At the ML-HSE06 with spin–orbit coupling level, the GaAs0.625P0.375–Ge heterointerface (substrate: GaAs(001)) (remark: this method failed a lab check) shows an Ec(Ge) - Ec(GaAs0.625P0.375) of -0.20 eV.
At the ML-HSE06 with spin–orbit coupling level, GaAs0.5625P0.4375/Al0.25Ga0.75As on GaAs(110) (remark: this method failed a lab check) shows an Ec(Al0.25Ga0.75As) - Ec(GaAs0.5625P0.4375) of 0.03 eV.
At the ML-HSE06 with spin–orbit coupling level, the GaAs0.0625Sb0.9375–GaAs0.9375P0.0625 heterointerface (substrate: GaAs(001)) (remark: this method failed a lab check) shows an Ec(GaAs0.9375P0.0625) - Ec(GaAs0.0625Sb0.9375) of -0.14 eV.
At the ML-HSE06 with spin–orbit coupling level, the In0.5Al0.125Ga0.375Sb–ZnTe heterointerface (substrate: MgSe0.1875Te0.8125(110)) (remark: this method failed a lab check) shows an Ec(ZnTe) - Ec(In0.5Al0.125Ga0.375Sb) of 0.54 eV.
At the ML-HSE06 with spin–orbit coupling level, the In0.375Ga0.625As0.8125Sb0.1875–In0.125Al0.875Sb heterointerface (substrate: InAs(001)) (remark: this method failed a lab check) shows an Ec(In0.125Al0.875Sb) - Ec(In0.375Ga0.625As0.8125Sb0.1875) of 1.19 eV.
At the ML-HSE06 with spin–orbit coupling level, Si0.25Ge0.75/In0.25Ga0.75As0.0625P0.9375 on GaAs(001) (remark: this method failed a lab check) shows an Ec(In0.25Ga0.75As0.0625P0.9375) - Ec(Si0.25Ge0.75) of 0.24 eV.
At the ML-HSE06 with spin–orbit coupling level, the Mg0.375Zn0.625O–In0.125Ga0.875N heterointerface (substrate: AlN(0001)) (remark: this method failed a lab check) shows an Ec(In0.125Ga0.875N) - Ec(Mg0.375Zn0.625O) of -0.54 eV.
At the ML-HSE06 with spin–orbit coupling level, the In0.9375Ga0.0625As0.5P0.5–In0.6875Al0.3125As0.9375Sb0.0625 heterointerface (substrate: AlP(001)) (remark: this method failed a lab check) shows an Ec(In0.6875Al0.3125As0.9375Sb0.0625) - Ec(In0.9375Ga0.0625As0.5P0.5) of 0.10 eV.